Calculated results with some random noise added

Within approximate DFT-HSE06, Mg_{i} diffusion in anatase TiO2 (q = +2) is found to have an energy barrier for three-dimensional migration of 0.86 eV. Al_{i} diffusion in cuprite Cu2O (q = +3) was studied in approximate DFT-r2SCAN (remark: r2SCAN's barrier changed by +0.39 eV from the smaller supercell to the larger, so it may not be converged in the cell's size; The lowest form's or the saddle's largest moves, in the smaller cell and then in HSE06, add up to over 0.8 Å, so HSE06's value is less sure), where its energy barrier for three-dimensional migration equals 1.23 eV. Within approximate DFT-HSE06, B migration by the interstitial mechanism in InP (space group F-43m) (zinc-blende, charge +3) (remark: The lowest form's or the saddle's largest moves, in the smaller cell and then in HSE06, add up to over 0.8 Å, so HSE06's value is less sure) is found to have an energy barrier for three-dimensional migration of 1.2 eV. Sn migration by the vacancy mechanism in GaP (space group F-43m) (zinc-blende, on Ga's site, paired with a vacancy of Ga, charge -2) was studied in approximate DFT-r2SCAN, where its energy barrier for three-dimensional migration equals 2.29 eV. Within approximate DFT-r2SCAN, diffusion of the Sn_{Co}-Va_{Co} complex in hcp Co is found to have an energy barrier for three-dimensional migration of 1.34 eV. Within approximate DFT-r2SCAN, diffusion of the Pt_{Ag}-Va_{Ag} complex in Ag is found to have an energy barrier for three-dimensional migration of 1.19 eV. Sb_{i} diffusion in rutile GeO2 (q = +3) was studied in approximate DFT-r2SCAN, where its energy barrier for three-dimensional migration equals 2.41 eV. Within approximate DFT-r2SCAN, N_{i} diffusion in Ge (q = -1) (remark: At the lowest form or the saddle a carrier is only weakly bound, and spreads over much of the supercell) is found to have an energy barrier for three-dimensional migration of 1.08 eV. Within approximate DFT-r2SCAN, N migration by the vacancy mechanism in Ga2O3 (space group C2/m) (β-phase, on O's site, paired with a vacancy of O, charge +1) is found to have an energy barrier for migration along [0 1 0] of 2.09 eV. Within approximate DFT-r2SCAN, Na_{i} diffusion in α-quartz SiO2 (q = +1) is found to have an energy barrier for migration along [0 0 1] of 0.02 eV. Mn migration by the vacancy mechanism in Pt (space group Fm-3m) (fcc, on Pt's site, paired with a vacancy of Pt) was studied in approximate DFT-r2SCAN (remark: In r2SCAN the guest polarises the host, so that the supercell has 16 Bohr magnetons at the lowest form, and 8 at the saddle), where its energy barrier for three-dimensional migration equals 1.5 eV. Within approximate DFT-r2SCAN, Ta_{i} diffusion in ZnTe (q = +2, unpaired electrons: 3) (remark: The search reached its limit of time before it had tried every likely hop, so a lower path is likelier than usual; If the spin changes on the way, to 1 unpaired electrons, the barrier in r2SCAN could be as low as 1.74 eV) is found to have an energy barrier for three-dimensional migration of 1.95 eV.